Machine-learning estimates for known or invented materials (not calculations):

With ML-r²SCAN, we obtain for a (0 0 1)-oriented surface of Mg2AlTaO6 (P-1, triclinic) an average surface stress (fxx + fyy)/2 (positive in tension) of 0.65 N/m. With ML-r²SCAN, we obtain for La2W3Si (R-3m, rhombohedral) a C11 of 209 GPa. Calculations on ScPI6 (C2/m, monoclinic) with ML-r2SCAN+rVV10 yield an electron density-of-states effective mass of 2.63 m₀. Calculations on RaCaRu2O6 (Pmc2_1, orthorhombic) with ML-r²SCAN yield a logarithmic derivative of the magnetic moment with respect to volume of 0.27. Calculations on LuMoO4F (P-1) with ML-r²SCAN yield an electron polaron binding energy of 311 meV. Calculations on Na5Li3Ge2Se4S4 (C2/c, monoclinic) with ML-r²SCAN yield a Debye temp. of 252 K. With ML-r2SCAN+U shifted to the HSE06 gap, we obtain for MgMn2Cd2(PO4)4 (Pm, monoclinic) a direct contribution to the absorption coefficient at 589 nm of 0.0 per μm. Calculations on BaGeIrO6 (P312, trigonal) with ML-r²SCAN yield an ab-plane effective electron mass of 2.29 m₀.